Machine-learning estimates for possibly hypothetical materials (not calculations):

Hf3GeO8 [I-42m], Au on Hf's site, in the growth that favours it most | ML-r2SCAN with HSE06 band edges (remark: further charges may be stable) | defect formation enthalpy with the Fermi energy at midgap 1.69 eV
BaLa2ZnO5 [I4/mcm], Na on Ba's site, in the growth that favours it most | ML-r2SCAN with HSE06 band edges (remark: further charges may be stable) | defect formation enthalpy with the Fermi energy at midgap -0.03 eV
B1 K1 Na1 P2 Rb1 [C2/m], B_K defect, at the allowed chemical potentials that minimize its formation energy | ML-r2SCAN+rVV10 with HSE06 band edges (remark: further charges may be stable) | defect formation enthalpy with the Fermi energy at midgap 3.20 eV
Y6AgSi2S14 [P1], Mn on Y's site, in the growth that favours it most | ML-r2SCAN+rVV10 with HSE06 band edges (remark: further charges may be stable) | defect formation enthalpy with the Fermi energy at midgap 0.90 eV